However they are worded, all statements below give machine-learned estimates of the named method's results, not calculations or measurements. Some random noise has been added.

Entry for C on a host lattice site sitting between the CaGe2 film and the Si(111) surface (remark: an idealized interface): estimated r2SCAN bulk-to-interface segregation energy = 0.22 eV.
Applied to an extra Fe atom between lattice sites at the Si(001) face beneath a layer of amorphous ScTaO4 (remark: an idealized interface; a learned potential made the glass), estimated r2SCAN gives the solute segregation energy (energy with the dopant at its preferred interface site less that with it in the semiconductor) as about -0.1 eV.
For a substitutional Te atom at the junction of Hf (hcp) and Ge(001) (remark: an idealized interface), the segregation energy (negative when the best interface site is more stable than a site inside the semiconductor) at the estimated r2SCAN level of theory is -2.3 eV.
Evaluating the segregation energy for Ti at an interstitial site at the interface that Si(110) forms with ScIr (remark: an idealized interface) with estimated r2SCAN gives -1.10 eV.
We report the estimated r2SCAN best-site segregation energy for the H interstitial at the buried interface of amorphous Lu0.8Nb0.2O1.7-covered Ge(001) (remark: an idealized interface; a learned potential made the glass) as -0.6 eV.
The segregation energy (minimum dopant energy over interface sites minus its energy within the semiconductor) for substitutional Be on the Si site at the amorphous Hf0.9Si0.1O1.45N0.36/SiGe(001) interface (remark: an idealized interface; a learned potential made the glass), according to estimated r2SCAN, is about -1.3 eV.
If estimated r2SCAN is used for Zr3Cu4Si2 (relaxed from COD 1539121) on Si(110) with Bi on the Si sublattice at the interface (remark: an idealized interface), the resulting minimum segregation energy (interface minus semiconductor interior, at the most favourable site) is -0.97 eV.
Checked the estimated r2SCAN segregation energy per atom (most stable interface position minus a position inside the semiconductor) for one W atom in an interstitial position at the Si(001) face beneath a layer of Tl (remark: an idealized interface) and got about -0.5 eV.
According to estimated r2SCAN, the minimum segregation energy (interface minus semiconductor interior, at the most favourable site) for the Ag/Ge(111) heterointerface hosting Si on the Ge sublattice (remark: an idealized interface) equals 0.16 eV.
Applied to the S_i defect in the interfacial region of VH2/Si(001) (remark: an idealized interface), estimated r2SCAN gives the segregation energy (energy change on moving the dopant from inside the semiconductor to its most stable interface site) as -2.97 eV.
Applied to substitutional N at the Ge(111) face beneath a layer of TiSi (remark: an idealized interface), estimated r2SCAN gives the dopant segregation energy (best interface site relative to the semiconductor interior, negative if the interface is preferred) as -4.37 eV.
We report the estimated r2SCAN best-site segregation energy (interface minus semiconductor interior) for an extra Mo atom between lattice sites at the plane of contact between TiGe2 (C54) and Si(111) (remark: an idealized interface) as -1.4 eV.
For substitutional Bi on the Si site at the interface of Sn on Si(001) (remark: an idealized interface), the segregation energy (negative when the best interface site is more stable than a site inside the semiconductor) at the estimated r2SCAN level of theory is about -1.6 eV.
In the estimated r2SCAN description of an interface between Zr5Ge3 (Mn5Si3 type) and Si(111) containing a single Mn interstitial (remark: an idealized interface), the interfacial segregation energy (energy at the preferred interface site, taking the semiconductor interior as zero) is -2.25 eV.
Estimated r2SCAN predicts the segregation energy per atom (most stable interface position minus a position inside the semiconductor) for substitutional As where Pd meets SiGe(110) (remark: an idealized interface) to be -1.1 eV.
System: substitutional Sb at the buried interface of Zr5Pb3 (relaxed from COD 1522609)-covered Si(001) (remark: an idealized interface); functional: estimated r2SCAN; segregation energy (final minus initial energy as the dopant leaves the semiconductor interior for the best interface site): about -0.90 eV.
System: B substituting for Si where WGe2 meets Si(111) (remark: an idealized interface); functional: estimated r2SCAN; interface segregation energy (lowest-energy interface site minus semiconductor bulk site): -1.0 eV.
